Learned estimates of DFT results (not first-principles results)

compound & space group & case & theory & remark & result \\
\hline
C₁₂H₁₈N₂Mg & P-1, triclinic & - & ML-r²SCAN+rVV10 & - & electron effective mass m* 5.2 m_e \\
Mo1 S4 Sn1 & P-6m2, hexagonal & neutral Mo vacancy (VMo), Mo-rich limit & ML-r²SCAN+rVV10 & - & energy of formation 6.50 eV \\
Bi8 Ca1 Ga2 Gd4 O22 & P4/n, tetragonal & - & ML-r2SCAN & - & hole effective mass 2.97 m_e \\
BaGeO₃ (001) (P2₁2₁2₁)/Cr₂O₃ (10-11) (R-3c) interface, fit 2 & - & - & ML-r²SCAN+rVV10 & this method failed a lab check & work per unit area to separate the interface into two free surfaces 1.34 J/m^2 \\